Machine-learning estimates, not calculations

A nearest-neighbor pair of a manganese interstitial and hafnium replacing an yttrium atom in bixbyite Y2O3 was studied in ML-estimated HSE06 (remark: shallow levels aren't counted), where its transition level above valence band (+4/+3) equals 1.4 eV.